Formula & Symmetry & Theory & Shear modulus [GPa] \\
\hline
HfNbInC & Pnn2 & ML-r2SCAN meta-GGA & 94 \\
Mn$_3$Sb$_2$S$_6$ & Cccm & ML-r2SCAN+rVV10 & 26.4 \\
SrSn$_5$Al$_2$ & Immm & ML-r2SCAN+rVV10 & 12.2 \\
Zr$_6$Fe$_4$B$_5$ & Fm-3c & ML-r2SCAN meta-GGA & 103 \\
Sn3Mo3Al2 & R32 & ML-r2SCAN meta-GGA & 81 \\
Hf$_{18}$Al$_3$Zn$_{12}$In$_5$ & P3 & ML-DFT (PBEsol) & 56 \\
BaCeP$_2$ & R-3m & ML-r2SCAN meta-GGA & 35.1 \\
hexagonal GaCdNi$_{3}$Ge & P$\bar{6}$m2 & ML-r2SCAN meta-GGA & 63 \\
La$_3$CuAl$_3$ & C2/m & ML-r2SCAN meta-GGA & 22.0 \\
Pd$_5$Au$_4$Al$_4$ & Pbam & ML-r2SCAN meta-GGA & 41.9 \\
Ca$_3$Sc$_4$O$_9$ & R3 & ML-r2SCAN meta-GGA & 70 \\
LaMg4Ni & Pmma & ML-r2SCAN meta-GGA & 23.9 \\
ZrNbGe$_2$Sb$_2$ & I4/mmm & ML-r2SCAN+D4 & 84 \\
Ni$_5$CdGe$_3$ & P6$_3$/mcm & ML-r2SCAN meta-GGA & 40.6 \\
Ag2Mn3Se4 & I-42m & ML-r2SCAN+rVV10 & 12.5 \\
Zr6Cd3Ag2Pt & P4mm & ML-r2SCAN meta-GGA & 41.1 \\